These notes report only estimates from a machine-learned model of what the named methods would give, not calculations or measurements. Some random noise has been added.

With ML-predicted HSE06, the complex binding energy (neutral defects, > 0 is attractive) for the Hf-Ge pair (HfC–GeC) in cubic carbon (C) (Fd-3m) is -1.1 eV.
We report the ML-predicted HSE06 association energy (energy cost of separating the pair) for neutral pair from neutral constituents for the vacancy-nickel pair (V$_{\mathrm{P}}$–Ni$_{\mathrm{i}}$) in zinc-blende gallium phosphide (F$\bar{4}$3m) as 2.3 eV.
[ML-predicted HSE06] The E$_b$ (neutral defects, isolated defects minus complex) for the ($\mathrm{Ti_{i}}$ + $\mathrm{Ni_{Zn}}$) complex in wurtzite ZnO (P6$_3$mc) is about 3.8 eV.
ML-predicted HSE06 predicts the pairing energy (neutral pair from neutral constituents, positive means attraction) for a Mn_Cd-H_Te pair in cubic CdTe to be about 1.23 eV.
Result for P on O's site next to interstitial Ti in wurtzite ZnO (P63mc), ML-predicted HSE06 level, E_bind (energy cost of separating the pair) for neutral pair from neutral constituents: 2.71 eV.
This section concerns a copper–hydrogen defect pair (Cu_i–H_O) in Si2N2O (Cmc21), whose binding energy (positive if they attract) (between neutral defects) in ML-predicted HSE06 is 2.55 eV.
Turning to the (H(i)–Zr(i)) defect complex in zinc-blende cadmium telluride (F-43m), the ML-predicted HSE06 binding energy (positive if they attract) (between neutral defects) amounts to 2.3 eV.
The short answer is that the ML-predicted HSE06 binding energy Eb (energy cost of separating the pair) for neutral pair from neutral constituents for the B–O complex (B_{Hf}–Oᵢ) in hafnon (HfSiO₄) is 1.6 eV.
The table lists the ML-predicted HSE06 binding energy E_b (positive means attraction) for neutral pair from neutral constituents for Si_As-Co_i in CuAu-I ordered In0.5Ga0.5As (ordered alloy structure) as about 0.8 eV.
In ML-predicted HSE06, the pairing energy (neutral pair from neutral constituents, > 0 is attractive) associated with the $\mathrm{V_{O}}$–$\mathrm{Pt_{i}}$ complex in hexagonal lanthanum(III) oxide is about 3.8 eV.
ML-predicted HSE06 | the zirconium-arsenic pair (Zr<sub>Zn</sub>–As<sub>Se</sub>) in zinc-blende ZnSe (F-43m) | binding energy E<sub>b</sub> (positive = bound) for neutral defects | 3.0 eV
